Neural-network predictions for real and hypothetical materials (not first-principles results):

When the I_O defect in wakefieldite (YVO4) is calculated with ML-hybrid DFT (HSE06) (remark: further charges may be stable), the trap level E_t − E_v (+/0) is 3.09 eV.

When amorphous Se46Si23S31 is calculated with ML-r²SCAN+rVV10 (remark: a learned potential made the glass), the elastic modulus (E) is 11.1 GPa.

When Ni12CuIn3 (P4/mmm, #123) is calculated with ML-DFT (r2SCAN), the bare plasma frequency ω_pl is 4.00 eV.

We ran ML-r²SCAN+rVV10 on K4Ag2Se (I-42d, #122) and found that its heat of formation is -0.43 eV per atom.

We ran ML-r²SCAN+rVV10 on In(101) on B-ended ScB2(11−21) (aluminium diboride structure) (remark: this method failed a lab check) and found that its work of interfacial separation per unit area is 1.95 J m⁻².

When K2Ni2PaS4 (C2/m, #12) is calculated with ML-hybrid DFT (HSE06), the predicted bandgap is 0.80 eV.

We ran ML-r²SCAN+rVV10 on amorphous 80CaO–20SiO2 (mol%) (remark: a learned potential made the glass) and found that its energy of formation ΔE_f is -3.18 eV per atom.

We ran ML-r²SCAN+rVV10 on a neutral Ag vacancy in TlAgCd2Se4 (Pmn21) (Ag-rich) and found that its formation energy E_f is 1.03 eV.

We ran ML-r²SCAN+rVV10 on AlSi8As (Pmn21) and found that its electron effective mass m* is 0.33 m0.

We ran ML-r²SCAN with HSE06's shift on amorphous Ge0.57Ca0.19Zr0.16Si0.08O1.576N0.156 (remark: a learned potential made the glass; this method failed a lab check) and found that its predicted Tauc band gap is 4.47 eV.

When Ag vacancy hopping in face-centered cubic Ag (path: the easiest) is calculated with ML-r²SCAN on a learned potential's paths, the migration barrier is 0.55 eV.

We ran ML-HSE06+SOC on the junction between In0.1875Al0.125Ga0.6875As and InAlP (In content 31.25%) grown on GaAs0.9375P0.0625(001) (remark: this method failed a lab check) and found that its hole barrier from the first layer into the second layer is 0.85 eV.

When YFePd6 (P4/mmm, #123) is calculated with ML-DFT (r2SCAN), the bare plasma frequency ω_pl is 3.90 eV.

We ran ML-DFT (r2SCAN) on the V_O^{×} defect in TaHfO2 (R-3m, #166) (O-rich limit) and found that its formation energy E_f is 5.45 eV.

We ran ML-hybrid DFT (HSE06) on Ag2Mg2Mo3O12 (P1, #1) and found that its predicted bandgap is 3.87 eV.

When the Ca3Ti/amorphous HfSiO4 interface is calculated with ML-DFT (r2SCAN) (remark: a learned potential made the glass), the unrelaxed work of separation is 2.95 J m⁻².